Surrogate-model predictions for possibly hypothetical materials

[ML-r2SCAN+rVV10] monolayer SnSe on VTe2: unrelaxed W_sep = 0.37 J m-2
[ML-r2SCAN+rVV10] PdSe2 monolayer/TiC(100) interface: unrelaxed W_sep = 0.98 J m-2
[ML-r2SCAN+rVV10] MoSe2 monolayer/In(001) interface: unrelaxed W_sep = 0.41 J m-2
[ML-r2SCAN+rVV10] WSe2 monolayer/Sc(10-10) interface: unrelaxed W_sep = 2.05 J m-2
[ML-r2SCAN+rVV10] monolayer SnSe2 on Pd(100): unrelaxed W_sep = 2.59 J m-2
[ML-r2SCAN+rVV10] SnSe2 monolayer/Pt(110) interface: unrelaxed W_sep = 2.59 J m-2
[ML-r2SCAN+rVV10] WSi2N4 monolayer/Ti2CCl2 interface: unrelaxed W_sep = 0.29 J m-2
[ML-r2SCAN+rVV10] GaS monolayer/ZrTe2 interface: unrelaxed W_sep = 0.23 J m-2
[ML-r2SCAN+rVV10] GaTe monolayer/CuZn(110) interface: unrelaxed W_sep = 0.44 J m-2
[ML-r2SCAN+rVV10] monolayer MoTe2 on NbS2: unrelaxed W_sep = 0.37 J m-2
[ML-r2SCAN+rVV10] MoS2 monolayer/Zn(0001) interface: unrelaxed W_sep = 0.47 J m-2
[ML-r2SCAN+rVV10] MoTe2 monolayer/AuIn2(111) interface: unrelaxed W_sep = 0.46 J m-2